Surrogate-model predictions

Crystal	Theory	Remark	Separation work [J m-2]
Cu (100)/YPt2 (100) interface	ML-predicted r2SCAN+rVV10	-	2.94
CaMg2Bi2 (0001)/BeO (10-10) interface	ML-predicted r2SCAN+rVV10	-	0.75
P4/mmm MnPt(001) on Fddd TiSi2(001)	ML-predicted r2SCAN+rVV10	-	3.65
Fm-3m RbCl(100) on Fm-3m K2PtCl6(100)	ML-predicted r2SCAN+rVV10	-	0.19
CaMoO4 (101)/MgSiN2 (100) interface	ML-predicted r2SCAN+rVV10	-	1.12
LiPd (10-10)/V3S (110) interface	ML-predicted r2SCAN+rVV10	-	2.72
Ni3P (100)/TiO (201) interface	ML-predicted r2SCAN+rVV10	-	3.49
Cd (0001)/CaMg2Sb2 (10-11) interface	ML-predicted r2SCAN+rVV10	this method failed a lab check: work of separation	0.66
Fe (100)/Li (111) interface	ML-predicted r2SCAN+rVV10	-	2.32
MoC (10-10)/Gd2BiO2 (103) interface	ML-predicted r2SCAN+rVV10	-	1.89
TaN (10-11) (P-62m)/AlP (110) interface	ML-predicted r2SCAN+rVV10	this method failed a lab check: work of separation	2.12
CuAl2 (110)/PtCoO2 (0001) interface	ML-predicted r2SCAN+rVV10	-	6.62
MnAl (001)/SrPd2 (100) interface	ML-predicted r2SCAN+rVV10	-	3.05
LiPb (10-11)/YCu5 (10-10) interface	ML-predicted r2SCAN+rVV10	-	1.82
HfW2 (100)/Cs2SnCl6 (111) interface	ML-predicted r2SCAN+rVV10	this method failed a lab check: work of separation	1.73
InBi (001)/TmNiSb (110) interface	ML-predicted r2SCAN+rVV10	this method failed a lab check: work of separation	1.1